Read every value below as a machine-learned estimate of what the stated method would give, not as a calculation or measurement. Some random noise has been added.

Evaluating the segregation energy for the Ta/SiGe(110) heterointerface hosting the Na interstitial (remark: an idealized interface) with ML-predicted r2SCAN gives about -1.48 eV.
Here the segregation energy (negative when the best interface site is more stable than a site inside the semiconductor) for a single Co interstitial at the boundary between Si(110) and a film of Sn (remark: an idealized interface) is given by ML-predicted r2SCAN as about -1.7 eV.
Using ML-predicted r2SCAN, we find that the bulk-to-interface transfer energy (dopant energy at the best interface site minus that in the semiconductor) for an extra Au atom between lattice sites at the interface that Si(001) forms with amorphous Sc0.9Al0.1O1.5 (remark: an idealized interface; a learned potential made the glass) is -1.3 eV.
For an extra Mo atom between lattice sites at the interface of WGe2 on Si(111) (remark: an idealized interface), ML-predicted r2SCAN gives the minimum segregation energy (interface minus semiconductor interior, at the most favourable site) as -2.2 eV.
Entry for Sb occupying one Si site at an interface site in the CaAl2/Si(001) stack (remark: an idealized interface): ML-predicted r2SCAN best-site segregation energy = -1.33 eV.
Within ML-predicted r2SCAN, the interface segregation energy (referenced to the dopant inside the semiconductor, negative if the best interface site attracts it) for a single In atom replacing Ge at the Rh/Ge(001) interface (remark: an idealized interface) comes to about -1.1 eV.
The minimum segregation energy (interface minus semiconductor interior, at the most favourable site) obtained with ML-predicted r2SCAN for Ga at a site normally held by Si at the buried interface of Mo3Si-covered Si(110) (remark: an idealized interface) is -0.39 eV.
[ML-predicted r2SCAN] The segregation energy per atom (most stable interface position minus a position inside the semiconductor) for the Al_Si substitutional defect at the interface between YB2 and Si(111) (remark: an idealized interface) is -0.4 eV.
ML-predicted r2SCAN puts the interfacial dopant segregation energy for interstitial Mo at the interface of Ge(001) with an overlayer of ScPt3 (relaxed from COD 1523300) (remark: an idealized interface) at -1.32 eV.
